B$_2$GaIn$_3$Mg$_2$O$_{11}$ in P321 (temp. 300 K) was studied in ML-r2SCAN meta-GGA, where its isotope-pure lattice thermal conductivity (LTC) equals 7 W/mK.